A machine-learned model estimated all of the following values to approximate the stated functional; they are not calculations or measurements. Some random noise has been added.

With surrogate r2SCAN, the segregation energy (dopant energy at the best interface site minus that inside the semiconductor) for one manganese atom in an interstitial position in the interfacial region of HfGe/Si(110) (remark: an idealized interface) is -3.2 eV.
According to surrogate HSE06, the binding energy of the complex for neutral pair from neutral constituents (energy cost of separating the pair) for an Al–Si defect pair (AlC–SiC) in diamond (C) equals about 0.0 eV.
Within the surrogate r2SCAN approximation, the interfacial work of separation (both surfaces relaxed, impurity retained by the one that binds it more strongly) for the Cu₃Au(111)/IrO₂(110) interface with 7.5 atoms of nitrogen per square nanometre (remark: not checked against measurements) takes the value about 0.30 J/m^2.
Surrogate r2SCAN+rVV10 | Cu(111) on Ta₂C(01-12) with 5.9 atoms/nm² of sulfur between them (remark: this method has passed no lab check, and failed one on pairs that react) | relaxed separation energy per unit area | 1.49 J/m^2
For the Ti–Te complex (Ti_i–Te_O) in beta-gallium oxide (C2/m, no. 12), the association energy (neutral defects, positive means attraction) at the surrogate HSE06 level of theory is -0.9 eV.
[surrogate HSE06] The association energy for neutral pair from neutral constituents (> 0 is attractive) for the Ba_Si-Sb_Si complex in silicon-I is 1.8 eV.
The interface segregation energy for an interstitial zinc atom at the boundary between Ge(100) and a film of Ti (remark: an idealized interface), according to surrogate r2SCAN, is about -2.7 eV.
